Machine-learning estimates, not calculations

We ran ML-predicted HSE06 hybrid DFT on the Mg_Hf-P_O complex in monoclinic HfO₂ (space group P2₁/c, no. 14) and found that its E_b (positive if bound) for Mg_Hf (q = -2) + P_O (q = -1) → (Mg_Hf–P_O) (q = -3) is -0.28 eV.